crystal, symmetry, method, remark, highest Γ-point phonon frequency [1/cm]
Ru2TlNb2LiO11, "C2, no. 5", ML-r2SCAN, without LO-TO splitting, 812
ScTeSe, "C2/m, no. 12", ML-r2SCANh, without LO-TO splitting, 248
Ge14Cu18O12S2Zn, "P-1, no. 2", ML-r2SCAN+rVV10, without LO-TO splitting, 655
Cs3LiSi4, P61, ML-r2SCAN, without LO-TO splitting, 544
SrMnSe2S6, "Pna2_1, no. 33", ML-r2SCAN, without LO-TO splitting, 418
Mg3H4O, "R-3m, no. 166", ML-r2SCAN, without LO-TO splitting, 1560
Mg2SiO4, "Pbca, no. 61", ML-r2SCAN, without LO-TO splitting, 1016
Al2Mo4O9, C2/m, ML-r2SCAN+U, without LO-TO splitting, 751
Ca7Ti(BO3)6, R-3, ML-r2SCAN, without LO-TO splitting, 1354
SnPtGdLi, "F-43m, no. 216", ML-r2SCAN, without LO-TO splitting, 273
C6H3KN8O9, "P-1, no. 2", ML-r2SCAN, without LO-TO splitting, 3120
Rb3As4OCl6F7, "P1, no. 1", ML-HSE06, without LO-TO splitting, 811
Zr4AlVCo2Sn2Pt2, I-42d, ML-r2SCAN, without LO-TO splitting, 306
Co7V4MnCa4Sb8, "R3, no. 146", ML-r2SCAN, without LO-TO splitting, 284
Tl4Rb3Br7, "Cmmm, no. 65", ML-r2SCAN+rVV10, without LO-TO splitting, 126
ScSe, "P-3m1, no. 164", ML-r2SCAN+rVV10, without LO-TO splitting, 268
Gd2Mo2W2O15, Pccn, ML-r2SCAN+U, without LO-TO splitting, 1046
Nb4MnO12, "P1, no. 1", ML-r2SCAN+U, without LO-TO splitting, 947
V3Pr2O8, "P-1, no. 2", ML-r2SCAN+U, without LO-TO splitting, 682
Cu2LuDyO4, "P2_1/c, no. 14", ML-r2SCAN, without LO-TO splitting, 715
SrZnSi2P4, "Ccce, no. 68", ML-r2SCANh, without LO-TO splitting, 518
NiCuO3, "Cmmm, no. 65", ML-r2SCAN, without LO-TO splitting, 667
V7Ta6, "R-3m, no. 166", ML-r2SCAN, without LO-TO splitting, 373
SbAsSe3, "P-1, no. 2", ML-r2SCAN, without LO-TO splitting, 269
Rh2Ni5W, "C2/m, no. 12", ML-r2SCAN, without LO-TO splitting, 281
Na9K3Mn6(PO4)8, R3, ML-r2SCAN+U, without LO-TO splitting, 1118
VCu2Te3, "Cmc2_1, no. 36", ML-r2SCAN, without LO-TO splitting, 264
RhNb3C, "Cmcm, no. 63", ML-r2SCAN, without LO-TO splitting, 630
Be4SiO6, "C222, no. 21", ML-HSE06, without LO-TO splitting, 1033
CdSr7H8Br8, "Pnnm, no. 58", ML-r2SCAN+rVV10, without LO-TO splitting, 1345
ZnPdPO5H, "P-1, no. 2", ML-r2SCAN+U, without LO-TO splitting, 3762
NbAsAu2O8, "I-4, no. 82", ML-r2SCAN, without LO-TO splitting, 838